Machine-learning estimates, not calculations

Task: estimate the ML-estimated HSE06 result for Sb substituting for Ga next to F substituting for N in wurtzite gallium mononitride (remark: shallow levels aren't counted).
Answer: (+4/+2) CTL above the VBM 0.95 eV